Surrogate-model predictions

ML-estimated r2SCAN+rVV10 predicts that P63/mcm Hf5Ge3(10-11) on I4/mmm Pt2Si(100) has a work per unit area to separate the interface into two free surfaces of 3.66 J/m2.
ML-estimated r2SCAN+rVV10 predicts that Fm-3m LaMg3(100) on Im-3m Nb(110) has a work per unit area to separate the interface into two free surfaces of 2.27 J/m2.
ML-estimated r2SCAN+rVV10 gives P63/mmc C(0001) on I41/a CaMoO4(001) (remark: this method failed a lab check: work of separation) a work per unit area to separate the interface into two free surfaces of 0.31 J/m2.
ML-estimated r2SCAN+rVV10 gives Fd-3m LaNi2(100) deposited on Fm-3m Al(111) a work per unit area to separate the interface into two free surfaces of 2.89 J/m2.
ML-estimated r2SCAN+rVV10 predicts that Fd-3m Fe3O4(110) deposited on Fd-3m Ge(110) (remark: this method failed a lab check: work of separation) has a work per unit area to separate the interface into two free surfaces of 1.75 J/m2.
ML-estimated r2SCAN+rVV10 gives Fd-3m ZrW2(110) on P212121 BaSiO3(001) (remark: this method failed a lab check: work of separation) a work per unit area to separate the interface into two free surfaces of 1.2 J/m2.
ML-estimated r2SCAN+rVV10 predicts that P63/mmc Tl(10-10) on P-3m1 PdTe2(0001) has a work per unit area to separate the interface into two free surfaces of 0.86 J/m2.
ML-estimated r2SCAN+rVV10 predicts that I4/mmm WSi2(001) deposited on Fd-3m C(100) (remark: this method failed a lab check: work of separation) has a work per unit area to separate the interface into two free surfaces of 3.04 J/m2.
ML-estimated r2SCAN+rVV10 predicts that P63/mmc Er(10-11) on P6/mmm ScB2(11-20) has a work per unit area to separate the interface into two free surfaces of 3.41 J/m2.
ML-estimated r2SCAN+rVV10 gives Fd-3m LaMg2(111) deposited on Fm-3m Mg2Si(110) (remark: this method failed a lab check: work of separation) a work per unit area to separate the interface into two free surfaces of 1.64 J/m2.
ML-estimated r2SCAN+rVV10 predicts that Pm-3m LaPb3(100) deposited on P-3m1 MgI2(0001) (remark: this method failed a lab check: work of separation) has a work per unit area to separate the interface into two free surfaces of 0.28 J/m2.
ML-estimated r2SCAN+rVV10 gives Pm-3m ZrIr3(111) deposited on P21/c MoO2(010) a work per unit area to separate the interface into two free surfaces of 2.86 J/m2.
ML-estimated r2SCAN+rVV10 gives Im-3m Ta(110) deposited on P63/mcm Y5Si3(0001) a work per unit area to separate the interface into two free surfaces of 3.21 J/m2.
ML-estimated r2SCAN+rVV10 gives the LaInO3(001)/Rh(001) interface (remark: this method failed a lab check: a work of adhesion's change between two substrates) a reversible work per unit area to separate the interface into two free surfaces of 2.15 J/m2.
ML-estimated r2SCAN+rVV10 predicts that P-3m1 Ti2O(10-10) on P41212 SiO2(001) (remark: this method failed a lab check: work of separation) has a work per unit area to separate the interface into two free surfaces of 3.49 J/m2.
ML-estimated r2SCAN+rVV10 gives the Y2SiO5(001)/Mg(0001) interface (remark: this method failed a lab check: a work of adhesion's change between two substrates) a reversible work per unit area to separate the interface into two free surfaces of 0.8 J/m2.